# Estimates from a network trained on simulations for known or invented materials

Calculations on monolayer h-BN on Re(0001) with ML-r2SCAN+rVV10 yield a unrelaxed work of separation of 0.89 J/m². With ML-r2SCAN+rVV10, we obtain for monolayer GeSe on Cu(100) a unrelaxed work of separation of 1.34 J/m². Calculations on tin diselenide monolayer contacted by Nb2CS2 with ML-r2SCAN+rVV10 yield a unrelaxed work of separation of 0.26 J/m². Calculations on WSi2N4 monolayer contacted by tungsten disilicide (110) with ML-r2SCAN+rVV10 yield a unrelaxed work of separation of 0.38 J/m². With ML-r2SCAN+rVV10, we obtain for titanium trisulfide monolayer contacted by nickel (100) a unrelaxed work of separation of 3.44 J/m². Calculations on tungsten diselenide monolayer contacted by rhodium ditelluride with ML-r2SCAN+rVV10 yield a unrelaxed work of separation of 0.32 J/m². With ML-r2SCAN+rVV10, we obtain for gallium(II) sulfide monolayer contacted by hafnium nitride (100) a unrelaxed work of separation of 1.91 J/m². With ML-r2SCAN+rVV10, we obtain for h-BN monolayer contacted by niobium disulfide a unrelaxed work of separation of 0.29 J/m². With ML-r2SCAN+rVV10, we obtain for MoSSe monolayer (S side down) contacted by niobium diselenide a unrelaxed work of separation of 0.31 J/m². With ML-r2SCAN+rVV10, we obtain for monolayer ZrSe2 on Tl(10-10) a unrelaxed work of separation of 0.54 J/m². Calculations on monolayer GaTe on Ti(0001) with ML-r2SCAN+rVV10 yield a unrelaxed work of separation of 1.76 J/m². Calculations on zirconium disulfide monolayer contacted by titanium diselenide with ML-r2SCAN+rVV10 yield a unrelaxed work of separation of 0.26 J/m². With ML-r2SCAN+rVV10, we obtain for zirconium trisulfide monolayer contacted by nickel disilicide (110) a unrelaxed work of separation of 0.43 J/m². Calculations on monolayer HfS2 on TiC(100) with ML-r2SCAN+rVV10 yield a unrelaxed work of separation of 0.53 J/m². With ML-r2SCAN+rVV10, we obtain for tungsten diselenide monolayer contacted by nickel disilicide (111) a unrelaxed work of separation of 0.36 J/m². Calculations on monolayer WS2 on Cu(110) with ML-r2SCAN+rVV10 yield a unrelaxed work of separation of 0.97 J/m². Calculations on tin monosulfide monolayer contacted by rhodium (100) with ML-r2SCAN+rVV10 yield a unrelaxed work of separation of 3.02 J/m². Calculations on gallium selenide monolayer contacted by Td-MoTe2 with ML-r2SCAN+rVV10 yield a unrelaxed work of separation of 0.23 J/m². Calculations on platinum ditelluride monolayer contacted by vanadium disulfide with ML-r2SCAN+rVV10 yield a unrelaxed work of separation of 0.34 J/m². Calculations on hafnium disulfide monolayer contacted by rhodium (111) with ML-r2SCAN+rVV10 yield a unrelaxed work of separation of 1.64 J/m². With ML-r2SCAN+rVV10, we obtain for α-In2Se3 monolayer (tetrahedral indium down) contacted by ruthenium (10-10) a unrelaxed work of separation of 4.29 J/m². With ML-r2SCAN+rVV10, we obtain for lead iodide monolayer contacted by 1T-TaSe2 a unrelaxed work of separation of 0.21 J/m². With ML-r2SCAN+rVV10, we obtain for indium monoselenide monolayer contacted by PtTe a unrelaxed work of separation of 0.31 J/m². Calculations on titanium trisulfide monolayer contacted by indium (101) with ML-r2SCAN+rVV10 yield a unrelaxed work of separation of 0.51 J/m². With ML-r2SCAN+rVV10, we obtain for tungsten diselenide monolayer contacted by ruthenium dioxide (110) a unrelaxed work of separation of 0.42 J/m². With ML-r2SCAN+rVV10, we obtain for monolayer TiS3 on Al(100) a unrelaxed work of separation of 2.41 J/m². Calculations on palladium disulfide monolayer contacted by CuZn (110) with ML-r2SCAN+rVV10 yield a unrelaxed work of separation of 1.00 J/m². Calculations on titanium trisulfide monolayer contacted by aluminum (111) with ML-r2SCAN+rVV10 yield a unrelaxed work of separation of 1.41 J/m². With ML-r2SCAN+rVV10, we obtain for molybdenum disulfide monolayer contacted by nickel disilicide (111) a unrelaxed work of separation of 0.37 J/m². Calculations on platinum ditelluride monolayer contacted by molybdenum (100) with ML-r2SCAN+rVV10 yield a unrelaxed work of separation of 2.93 J/m². Calculations on α-In2Se3 monolayer (octahedral indium down) contacted by arsenic (01-12) with ML-r2SCAN+rVV10 yield a unrelaxed work of separation of 0.35 J/m². Calculations on WSSe monolayer (Se side down) contacted by nickel disilicide (110) with ML-r2SCAN+rVV10 yield a unrelaxed work of separation of 0.36 J/m².